1. O$_6$Te$_2$Th (space group Pbcn): ML-r2SCAN and r2SCAN+rVV10 high-frequency dielectric constant 4.52
2. Al72PO72N23 (space group P3m1): ML-DFT-r2SCAN high-frequency dielectric constant 3.30
3. LiFeAl4O8 (space group F-43m): ML-DFT-HSE06 high-frequency dielectric constant 3.27
4. OSr$_5$Te$_4$ (space group I-4): ML-DFT-r2SCAN high-frequency dielectric constant 5.00
5. B$_6$O$_{12}$SeZn$_4$ (space group I-43m): ML-DFT-HSE06 high-frequency dielectric constant 3.24
6. AgScTe2 (space group P2/m): ML-DFT-HSE06 high-frequency dielectric constant 10.2
7. Ca$_2$FrO$_{11}$S$_2$V (space group Pmc2$_1$): ML-PBE0 high-frequency dielectric constant 2.49
8. AlAsO$_4$ (space group P-1): ML-DFT-r2SCAN ε$_{elec}$ from r2SCAN 2.99
9. F$_7$K$_3$Ni (space group C2/m): ML-DFT-HSE06 high-frequency dielectric constant 2.26
10. C4H8Br2NpS3 (space group C2/c): ML-DFT-HSE06 high-frequency dielectric constant 3.58
11. CeO$_{12}$V$_4$ (space group P4/nbm): ML-DFT-HSE06 high-frequency dielectric constant 4.04
12. HO$_2$Y (space group Pmn2$_1$): ML-DFT-r2SCAN ε$_{elec}$ from r2SCAN 3.44
13. Cs6Zn2O5 (space group Cm): ML-DFT-r2SCAN high-frequency dielectric constant 3.46
14. Fe$_2$O$_7$V$_2$ (space group C2/m): ML-PBEsol+U high-frequency dielectric constant 6.82
15. Bi$_3$InO$_{18}$Si$_6$ (space group P1): ML-r2SCANh high-frequency dielectric constant 3.13
16. alpha-B$_3$LaO$_6$: ML-DFT-HSE06 high-frequency dielectric constant 3.02
17. AsBrSe (space group Pnma): ML-DFT-HSE06 high-frequency dielectric constant 9.0
18. NiSSi (space group P2$_1$/c): ML-DFT-r2SCAN high-frequency dielectric constant 23.8
19. NdSe$_2$ (space group P2$_1$/c): ML-DFT-r2SCAN ε$_{elec}$ from r2SCAN 12.8
20. KNi$_2$O$_{14}$RbV$_4$ (space group P-1): ML-DFT-HSE06 high-frequency dielectric constant 4.05
21. Li3V2O5 (space group P-1): ML-r2SCAN+U and HSE06 high-frequency dielectric constant 4.74
22. C$_{12}$H$_{24}$HgI$_2$O$_6$ (space group C2/m): ML-r2SCAN and r2SCAN+rVV10 high-frequency dielectric constant 2.83
23. Al$_3$N$_5$ZnZr (space group P6$_3$mc): ML-r2SCAN and HSE06 high-frequency dielectric constant 5.33
24. O$_9$Se$_2$Zn$_3$ (space group P2$_1$/m): ML-DFT-HSE06 high-frequency dielectric constant 3.01